ML-PBEsol with spin–orbit coupling predicts that Sc2SiTe [R-3m] has a ρ(300 K) of 22.9 μΩ·cm.